Within ML-r2SCAN+rVV10, Cd₂(C₄O₄)(OH)₂ (space group Pbca) is found to have an electron effective mass of 4.2 electron masses. InAg₂ScCl₆ (space group R3) was studied in ML-r2SCAN+rVV10, where its electron effective mass equals 3.1 electron masses. SmBi₃AsIO₇ (space group P-1) was studied in ML-r²SCAN, where its electron effective mass equals 0.66 electron masses. Within ML-r²SCAN, Sr₂ZnI₆ (space group C2/m) is found to have an electron effective mass of 0.58 electron masses. Within ML-r2SCAN+U, MnSi₂F₁₀ (space group I4₁/a) is found to have an electron effective mass of 1.38 electron masses. Sr₂Y₃ScTe₈ (space group Immm) was studied in ML-r2SCAN+rVV10, where its electron effective mass equals 0.50 electron masses. Within ML-r²SCAN, Ag₂RuF₆ (space group P4₂/mnm) is found to have an electron effective mass of 25.0 electron masses. Within ML-r2SCAN+rVV10, HfS2I2 (space group C2/m) is found to have an electron effective mass of 2.00 electron masses. Within ML-r2SCAN+rVV10, Ca₂GeSe₄ (space group Fddd) is found to have an electron effective mass of 0.56 electron masses. Ac₂MgSiN₄ (space group P3₁21) was studied in ML-r²SCAN, where its electron effective mass equals 0.68 electron masses. Within ML-r2SCAN+rVV10, C₁₈H₂₄I₂ (space group P-1) is found to have an electron effective mass of 3.3 electron masses. NaAg₃TiSe₄ (space group P-43m) was studied in ML-r2SCAN+rVV10, where its electron effective mass equals 1.94 electron masses. Within ML-r2SCAN+U, Cs₂Mo₃RuBr₁₄ (space group Cm) is found to have an electron effective mass of 11.5 electron masses. Within ML-r²SCAN, Na2Ba2PbIn4F20 (space group P21/c) is found to have an electron effective mass of 0.96 electron masses. Within ML-r²SCAN, TlScSe2 (space group R-3m) is found to have an electron effective mass of 0.97 electron masses. K₇CaBeBr₅Cl₆ (space group P222) was studied in ML-r2SCAN+rVV10, where its electron effective mass equals 0.45 electron masses. Within ML-r²SCAN, SbO(ThO4) (space group P-1) is found to have an electron effective mass of 0.84 electron masses. Na₂LiTaSe₄ (space group I-4) was studied in ML-r2SCAN+rVV10, where its electron effective mass equals 1.60 electron masses. AgZn₂AlTeS₃ (space group Amm2) was studied in ML-r²SCAN, where its electron effective mass equals 0.216 electron masses. ZrTiP₄O₁₁F₆ (space group P-1) was studied in ML-r2SCAN+rVV10, where its electron effective mass equals 12.3 electron masses. P₄H₁₄ClAlO₉ (space group Pmc2₁) was studied in ML-r2SCAN+rVV10, where its electron effective mass equals 2.04 electron masses. MgGeTe2 (space group R3) was studied in ML-r²SCAN, where its electron effective mass equals 0.42 electron masses. Within ML-r2SCAN+rVV10, Cd₄ZnBe₃S₈ (space group P1) is found to have an electron effective mass of 0.248 electron masses. Within ML-r2SCAN+rVV10, tellurium disulfide (TeS₂) (space group Pbcn) is found to have an electron effective mass of 0.50 electron masses. Sm6CrO12 (space group R-3) was studied in ML-r²SCAN, where its electron effective mass equals 8.5 electron masses. Within ML-r²SCAN, Sb₂SF₄ (space group P4₂/mnm) is found to have an electron effective mass of 0.56 electron masses. C₈H₆Cl₂CuAl₂ (space group C2/m) was studied in ML-r2SCAN+rVV10, where its electron effective mass equals 3.2 electron masses. B₁₅H₆ClF₄N (space group P-1) was studied in ML-r2SCAN+rVV10, where its electron effective mass equals 3.9 electron masses. Within ML-r2SCAN+rVV10, Rb₄Zr₅O₁₂ (space group R-3) is found to have an electron effective mass of 2.14 electron masses. Within ML-r²SCAN, Mg9U5Zn6N20 (space group P2/c) is found to have an electron effective mass of 8.2 electron masses. Within ML-r2SCAN+rVV10, CH₇F₅N₆O₂S (space group P-1) is found to have an electron effective mass of 8.3 electron masses. Within ML-r2SCAN+rVV10, BaH6SeN2F (space group P-1) is found to have an electron effective mass of 0.52 electron masses.